Surrogate-model predictions

[surrogate r2SCAN+rVV10] Pnma ZrPtGe(100) on Pmn21 Cu2CdSiS4(010) (remark: this method failed a lab check: work of separation): interfacial work of separation = 1.84 J m-2
[surrogate r2SCAN+rVV10] Rh(100) (Fm-3m) on Gd2BiO2(001) (I4/mmm): interfacial work of separation = 3.8 J m-2